| compound | functional | remark | elastic modulus [GPa] |
|---|---|---|---|
| amorphous Hf56Te44 oxynitride with 31% N | ML-r2SCAN+rVV10 | a learned potential made the glass | 99 |
| a-Zn0.12Ge0.5Te0.38 | ML-r2SCAN+rVV10 | a learned potential made the glass | 41.8 |
| amorphous As6Ge16Te78 | ML-r2SCAN+rVV10 | a learned potential made the glass | 19.2 |
| a-Sn0.79La0.16Hf0.05O1.92 | ML-r2SCAN+rVV10 | a learned potential made the glass | 117 |
| Ni0.5Mo0.38Ta0.12 metallic glass | ML-r2SCAN | a learned potential made the glass; the modulus is about 15% above a fully relaxed glass's | 158 |
| a-Mo0.24Ge0.41Sb0.04Se0.31 | ML-r2SCAN+rVV10 | a learned potential made the glass | 62 |
| a-Te0.63Bi0.31Ti0.06O1.845 | ML-r2SCAN+rVV10 | a learned potential made the glass | 43.6 |
| a-Hf0.55W0.45O2.45 | ML-r2SCAN+rVV10 | a learned potential made the glass | 70 |
| a-Na0.48B0.27Zr0.25O1.145 | ML-r2SCAN+rVV10 | a learned potential made the glass | 55 |
| amorphous Ti46Al30Nb20Ta4 | ML-r2SCAN | a learned potential made the glass; the modulus is about 15% above a fully relaxed glass's | 121 |
| a-Zr0.22Sb0.45Te0.14Se0.19 | ML-r2SCAN+rVV10 | a learned potential made the glass | 37.4 |
| amorphous B44Fe26Hf30 | ML-r2SCAN | a learned potential made the glass; the modulus is about 15% above a fully relaxed glass's | 193 |